Machine-learned estimates follow: all values approximate what the named method would give, and none is a calculation or measurement. Some random noise has been added.

The ML-predicted r2SCAN+rVV10 value of the work of adhesion (energy per area to part the interface into relaxed surfaces, leaving the impurity where the energy is lower) for the Mo(110)/rhombohedral perovskite-structured LaAlO₃(101̄4) stack with carbon at 7.4 atoms per nm² between the layers (remark: this method failed a lab check: a work of adhesion's change between two substrates) is 1.69 J m⁻².
For ZrO₂(1̄11) (baddeleyite type) coated with Co(0001), with an amount of chlorine equivalent to 0.18 ML at the boundary (remark: this method failed a lab check: a work of adhesion's change between two substrates), we find the ML-predicted r2SCAN+rVV10 work of separation to be 0.5 J m⁻².
Here the separation energy per unit area (after relaxation, impurity kept on the side that minimizes the energy) for a layer of Ru(0001) on a substrate of fluorite-structured CdF₂(111) with 2.3e14 sulfur atoms per square centimetre sandwiched between them (remark: not checked against measurements) is given by ML-predicted DFT (r2SCAN) as about 0.4 J m⁻².
The predicted relaxed separation work (lower of the values for leaving the impurity on the film or on the substrate) for the Ag(111)-on-pseudobrookite-structured Ta₃N₅(110) interface carrying nitrogen at 0.38 monolayer coverage (remark: this method failed its lab check), using ML-predicted r2SCAN+rVV10, is 0.3 J m⁻².
The value we adopt for the ML-predicted r2SCAN+rVV10 interfacial work of separation (both surfaces relaxed, impurity retained by the one that binds it more strongly) of Ir(111)/ruthenium diboride-structured RuB₂(110) with fluorine at 3.0 atoms per nm² between film and substrate (remark: this method has passed no lab check, and failed one on pairs that react) is 1.8 J m⁻².
According to ML-predicted r2SCAN+rVV10, the film-substrate work of separation (including relaxation, with the impurity remaining on the surface where it is more stable) for the Pt(111)/delafossite-structured PdCoO₂(011̄2) boundary decorated with chlorine at a dose of 1.1e15 cm^-2 (remark: this method has passed no lab check, and failed one on pairs that react) equals 1.06 J m⁻².
The ML-predicted r2SCAN+rVV10 number for the work of adhesion (energy per area to part the interface into relaxed surfaces, leaving the impurity where the energy is lower) of the RuAl(110)/Hf-terminated orthorhombic perovskite-structured SrHfO₃(101) junction incorporating oxygen at 10.5 atoms per nm² (remark: this method failed a lab check: a work of adhesion's change between two substrates) is 1.37 J m⁻².
Property: relaxed separation work (lower of the values for leaving the impurity on the film or on the substrate); system: Rh(111) in contact with cubic perovskite-structured KTaO₃(110) across an interface containing 8.9e14 atoms/cm² of chlorine (remark: not checked against measurements); ML-predicted DFT (r2SCAN) value: 0.07 J m⁻².
Entry for In(101) bonded to TaN(101̄0) (tungsten carbide type) with an amount of zirconium equivalent to 2/3 ML in between (remark: not checked against measurements): ML-predicted DFT (r2SCAN) relaxed work of separation (cost per unit area of detaching the film, with the impurity on the more favourable face) = 2.41 J m⁻².
We consider Nb(110) bonded to lithium niobate-structured LiTaO₃(101̄0) with 1.3e15 atoms/cm² of fluorine in between (remark: this method failed a lab check: a work of adhesion's change between two substrates), for which the ML-predicted r2SCAN+rVV10 relaxed separation energy per unit area is 0.97 J m⁻².
For Au(111) deposited over 8.1e14 carbon atoms per square centimetre on Ti-terminated 211 MAX-structured Ti₂SC(0001) (remark: this method has passed no lab check, and failed one on pairs that react), we find the ML-predicted r2SCAN+rVV10 relaxed interfacial work of separation to be 1.20 J m⁻².
